Surrogate-model predictions

At the ML-estimated r2SCAN+rVV10 level, the orthorhombic perovskite-structured NaTaO3(120)/Pb(001) interface (remark: this method failed a lab check: a work of adhesion's change between two substrates) shows a work of separation of 0.36 J/m².